Surrogate-model predictions

| compound | space group | system | theory | result |
|---|---|---|---|---|
| 4H-SiC | P63mc | vanadium (V, which isn't a vacancy) on C's site next to a vacancy of C | ML-DFT-HSE06 | binding energy of the complex for (vanadium_C-Vac_C)[-1] formed from vanadium_C[-1] + Vac_C[0] (positive if bound) 2.59 eV |
| Al2O3 | C2/m | Ge migration by the interstitial mechanism, θ-phase, charge +2 | ML-estimated DFT-r2SCAN | migration barrier 0.84 eV |
| wurtzite GaN | P63mc | Ca on Ga's site next to Na on Ga's site | ML-predicted DFT-HSE06 | binding energy of the complex for neutral pair from neutral constituents (positive if bound) 0.93 eV |
| o-HfO2 | No. 29 | Nb replacing Hf paired with Si replacing Hf (Nb_Hf–Si_Hf) | surrogate DFT-HSE06 | binding energy of the complex for (Nb_Hf-Si_Hf)[-4] formed from Nb_Hf[-2] + Si_Hf[-2] (positive if bound) -0.23 eV |